ML-HSE06 gives C12H8N2O4Pd (P21/c) an electronic permittivity of 3.13.
ML-r2SCAN gives TeP2 (I-42d) a shear modulus of 13.5 GPa.
ML-r²SCAN+rVV10 gives bilayer FeOI (remark: this method failed a lab check) a work of separation of 0.258 J/m².
ML-r2SCAN predicts that rubidium cadmium plutonium oxide (Rb2CdPu3O12) (R-3m) has an electron effective mass of 6.8 m_e.